Surrogate-model predictions

{"formula": "β-Ga2O3", "sg": "C2/m", "case": "Sn on Ga's site next to Ta on Ga's site", "xc": "ML-estimated HSE", "remark": "shallow levels aren't counted", "(3+/2+) CTL above the VBM [eV]": 2.99}
{"formula": "alpha-Al2O3", "sg": "R-3c", "case": "F on O's site next to interstitial Cr", "xc": "ML-estimated HSE", "Eb ((F_O-Cr_i)^2+ formed from F_O^+ + Cr_i^+, isolated defects minus complex) [eV]": -0.29}
{"formula": "baddeleyite (ZrO2)", "case": "(La_Zr + Ba_Zr) complex", "xc": "ML-estimated HSE", "Eb (Fermi energy at mid-gap, isolated defects minus complex) [eV]": -0.09}
{"formula": "4H-SiC", "case": "(W_Si + S_C) complex", "xc": "ML-predicted HSE", "Eb (Fermi energy at mid-gap, isolated defects minus complex) [eV]": 0.46}
{"formula": "monoclinic HfO2", "sg": "P21/c", "case": "vacancy of Hf next to a vacancy of Hf", "xc": "surrogate HSE", "Eb ((V_Hf-V_Hf)^3- formed from V_Hf^2- + V_Hf^-, isolated defects minus complex) [eV]": 1.54}